Within ML-r²SCAN+rVV10, amorphous aluminum-indium-germanium-tellurium (18 at.% Al, 11 at.% In, 21 at.% Ge and 50 at.% Te) (remark: a learned potential made the glass) is found to have a volumetric mass density of 5.20 g/cc.
Within ML-r²SCAN+rVV10, amorphous Si55Ba24Sr21 oxide (remark: a learned potential made the glass) is found to have a volumetric mass density of 3.81 g/cc.
amorphous Ti-Al-Bi-Nb-O (cation ratio Ti:Al:Bi:Nb = 69:18:7:6) was studied in ML-r²SCAN+rVV10 (remark: a learned potential made the glass), where its volumetric mass density equals 4.32 g/cc.
amorphous calcium-hafnium-copper (72 at.% Ca, 18 at.% Hf and 10 at.% Cu) was studied in ML-DFT (r2SCAN) (remark: a learned potential made the glass), where its volumetric mass density equals 2.82 g/cc.
Within ML-DFT (r2SCAN), amorphous tungsten-copper-hafnium (70 at.% W, 23 at.% Cu and 7 at.% Hf) (remark: a learned potential made the glass) is found to have a volumetric mass density of 16.38 g/cc.
Within ML-r²SCAN+rVV10, amorphous Al60Ba20Si15Cu5 oxynitride with 6% N (remark: a learned potential made the glass) is found to have a volumetric mass density of 3.63 g/cc.
amorphous Hf84Si16 oxynitride with 40% N was studied in ML-r²SCAN+rVV10 (remark: a learned potential made the glass), where its volumetric mass density equals 8.97 g/cc.
amorphous B55Ba45 oxide was studied in ML-r²SCAN+rVV10 (remark: a learned potential made the glass), where its volumetric mass density equals 4.24 g/cc.
amorphous Ge24.2Al15.5O37.4N22.9 was studied in ML-r²SCAN+rVV10 (remark: a learned potential made the glass), where its volumetric mass density equals 4.15 g/cc.
amorphous arsenic-antimony-selenium (23 at.% As, 7 at.% Sb and 70 at.% Se) was studied in ML-r²SCAN+rVV10 (remark: a learned potential made the glass), where its volumetric mass density equals 4.53 g/cc.
amorphous indium-titanium-sulfur (28 at.% In, 13 at.% Ti and 59 at.% S) was studied in ML-r²SCAN+rVV10 (remark: a learned potential made the glass), where its volumetric mass density equals 4.20 g/cc.
Within ML-r²SCAN+rVV10, amorphous Si-In-W-O (cation ratio Si:In:W = 50:35:15) (remark: a learned potential made the glass) is found to have a volumetric mass density of 4.47 g/cc.